Surrogate-model predictions

According to ML-r2SCAN+rVV10, Fd-3m Ca2Ta2O7(100) on I41/a SrMoO4(001) has a work per unit area to separate the interface into two free surfaces of 1.2 J m-2.

According to ML-r2SCAN+rVV10, a hexagonal Zr(0001)/hexagonal TaS2(0001) stack has a work per unit area to separate the interface into two free surfaces of 4.2 J m-2.

According to ML-r2SCAN+rVV10, an orthorhombic Ga(001)/tetragonal MoSi2(110) stack has a work per unit area to separate the interface into two free surfaces of 2.26 J m-2.

At the ML-r2SCAN+rVV10 level, a cubic TmIn3(100)/tetragonal BAsO4(100) stack (remark: this method failed a lab check: work of separation) shows a work per unit area to separate the interface into two free surfaces of 1.65 J m-2.

According to ML-r2SCAN+rVV10, an orthorhombic OsSb2(010)/orthorhombic LaRhO3(001) stack has a work per unit area to separate the interface into two free surfaces of 1.86 J m-2.

According to ML-r2SCAN+rVV10, a tetragonal CoPt(001)/rhombohedral KBrO3(11-20) stack (remark: this method failed a lab check: work of separation) has a work per unit area to separate the interface into two free surfaces of 3.63 J m-2.

According to ML-r2SCAN+rVV10, Pm-3n Nb3Au(100) on Pm-3m TiIr3(110) has a work per unit area to separate the interface into two free surfaces of 5.76 J m-2.

At the ML-r2SCAN+rVV10 level, a cubic Li2S(111)/hexagonal CdS(0001)B stack shows a work per unit area to separate the interface into two free surfaces of 0.88 J m-2.